Estimates, from a fitted model

Columns: ML-estimated bandgap [electron volts]; ML-estimated Debye temperature [K]; ML-estimated mean atomic volume [Å³]
La(AlS₂)₃ is 3.21, 345, 21.3
La2AgGeS5 is 2.36, 286, 22.5
LaFeSO₆ is 2.91, 411, 12.66
Ta₂AlNO₅ is 2.81, 526, 10.88
Rb₆SeI₄ is 3.51, 120, 46.6
Li6AsIO5 is 5.03, 423, 12.70
Na0.02Li0.98Cl is 9.06, 409, 17.25
Na₂SnSe₃ is 2.27, 177, 27.7
KSmS₄ is 2.36, 269, 24.4
CdS₀.₁₇Te₀.₈₃ is 1.44, 162, 31.8
Ho₂S₂.₄Se₀.₆ is 2.54, 265, 23.9
CuInS₀.₂₉Se₁.₇₁ is 1.00, 225, 23.7
YCoSO is 1.00, 316, 15.60
LiTlO₂ is 2.40, 296, 12.06
Cd₀.₆Be₀.₄Se is 2.61, 235, 23.0
Ba₂YAg₅Te₁.₈S₄.₂ is 1.64, 201, 24.9